Machine-learning estimates, not calculations

Ru(0001)/Pb-terminated PbTiO3(100) (tetragonal perovskite structure) stack by surrogate r2SCAN+rVV10 (remark: this method failed a lab check: a work of adhesion's change between two substrates) → work of separation W_sep 1.13 J/m2
B1 LiF(100)/orthorhombic RbO(001) by surrogate r2SCAN+rVV10 → work of separation W_sep 0.19 J/m2
body-centered cubic Nb(110)/cubic CoSi2(110) by surrogate r2SCAN+rVV10 → work of separation W_sep 4.5 J/m2
Zr(0001) on YSi(010) (CrB structure) by surrogate r2SCAN+rVV10 (remark: this method has passed no lab check, and failed one on pairs that react) → work of separation W_sep 2.39 J/m2
trigonal Sc2C(0001)/tetragonal YPO4(110) by surrogate r2SCAN+rVV10 (remark: this method failed a lab check: work of separation) → work of separation W_sep 1.62 J/m2
CaF2-type NiSi2(110)/half-Heusler YPtSb(110) by surrogate r2SCAN+rVV10 (remark: this method failed a lab check: work of separation) → work of separation W_sep 1.91 J/m2
WC-type ZrTe(10-11)/orthorhombic CdP2(100) by surrogate r2SCAN+rVV10 (remark: this method failed a lab check: work of separation) → work of separation W_sep 1.56 J/m2
cubic Li2Te(110)/rhombohedral SrCN2(01-12) by surrogate r2SCAN+rVV10 → work of separation W_sep 0.44 J/m2